Estimated by a model fitted to DFT

ML-predicted r2SCAN+rVV10 run on Nb₃Ge(100) (Pm3̄n)/PdCu₃(100) (Pm3̄m) interface finished: work of separation = 3.92 J/m²
ML-predicted r2SCAN+rVV10 run on MnPt(101) (P4/mmm)/PdSb₂(100) (Pa3̄) interface finished: work of separation = 1.89 J/m²